Machine-learning estimates for real and hypothetical materials (not simulated directly).

NbNB2 (space group Amm2, No. 38)
functional: ML-DFT-r2SCAN
elastic constant (C12): 167 GPa

La7C2Te2 (space group Imm2)
functional: ML-DFT-r2SCAN
elastic constant (C12): 31 GPa

Rh4V3Al (space group I4/mmm, No. 139)
functional: ML-DFT-r2SCAN
elastic constant (C12): 148 GPa

La2Au2Sb (space group P4/mbm, No. 127)
functional: ML-r2SCAN+rVV10
elastic constant (C12): 68 GPa

Y2ReC2 (space group Pnma, No. 62)
functional: ML-DFT-r2SCAN
elastic constant (C12): 64 GPa

Ba2Pd6SnSi (space group C2/m, No. 12)
functional: ML-DFT-r2SCAN
elastic constant (C12): 57 GPa

LiLaNiWO6 (space group P2_1, No. 4)
functional: ML-r2SCAN+U and HSE06
elastic constant (C12): 99 GPa

La2RhIrSn4 (space group Amm2, No. 38)
functional: ML-DFT-r2SCAN
elastic constant (C12): 71 GPa

Y2Ho2Ge2O (space group I4/mmm, No. 139)
functional: ML-DFT-r2SCAN
elastic constant (C12): 53 GPa

Cu63B2OsW3 (space group Fm-3m, No. 225)
functional: ML-DFT-r2SCAN
elastic constant (C12): 148 GPa

Ca6Co2Ga (space group Immm, No. 71)
functional: ML-DFT-r2SCAN
elastic constant (C12): 19 GPa

Sc2NbSnN (space group P4/mmm, No. 123)
functional: ML-DFT-r2SCAN
elastic constant (C12): 89 GPa

BeAl2Cu4Si4Rh6 (space group P4/mmm)
functional: ML-DFT-r2SCAN
elastic constant (C12): 154 GPa

MgNb2MoB4 (space group I4/mmm, No. 139)
functional: ML-DFT-r2SCAN
elastic constant (C12): 124 GPa

SrMg3Ni6Ge3 (space group C2/m, No. 12)
functional: ML-DFT-r2SCAN
elastic constant (C12): 60 GPa

ThNiIn (space group P-62m, No. 189)
functional: ML-DFT-r2SCAN
elastic constant (C12): 67 GPa

Li2BiCO4 (space group Pnma)
functional: ML-r2SCAN+U
elastic constant (C12): 35 GPa

SrPd4Al6 (space group P-6m2, No. 187)
functional: ML-DFT-r2SCAN
elastic constant (C12): 86 GPa

MgMn(SeO4)2 (space group I-4m2)
functional: ML-r2SCAN+U and HSE06
elastic constant (C12): 41 GPa

PaCo2P2 (space group P4/nmm, No. 129)
functional: ML-DFT-r2SCAN
elastic constant (C12): 119 GPa

Sc3Ru3In2Be (space group P-62m, No. 189)
functional: ML-DFT-r2SCAN
elastic constant (C12): 101 GPa

BaIr2 (space group P6/mmm)
functional: ML-DFT-r2SCAN
elastic constant (C12): 114 GPa

SbFeVO5 (space group P-1, No. 2)
functional: ML-r2SCAN+U
elastic constant (C12): 46 GPa

Ag2U2SnO8F2 (space group I4_1/amd, No. 141)
functional: ML-DFT-r2SCAN
elastic constant (C12): 73 GPa

BaAg2Ga2 (space group I4/mmm)
functional: ML-DFT-r2SCAN
elastic constant (C12): 22 GPa

Y2MnOs3 (space group R-3m)
functional: ML-DFT-r2SCAN
elastic constant (C12): 149 GPa

CoSiB (space group P2_1/m, No. 11)
functional: ML-DFT-r2SCAN
elastic constant (C12): 134 GPa

SrNi4Cu6 (space group P-6m2, No. 187)
functional: ML-DFT-r2SCAN
elastic constant (C12): 97 GPa

Ca2BeAs2 (space group Cmc2_1, No. 36)
functional: ML-r2SCAN+rVV10
elastic constant (C12): 33 GPa

Ba2Al2In3 (space group R-3m, No. 166)
functional: ML-DFT-r2SCAN
elastic constant (C12): 23 GPa

HfAl4Mo5 (space group P4/mmm)
functional: ML-DFT-r2SCAN
elastic constant (C12): 157 GPa

Y3InO (space group Cmmm)
functional: ML-DFT-r2SCAN
elastic constant (C12): 46 GPa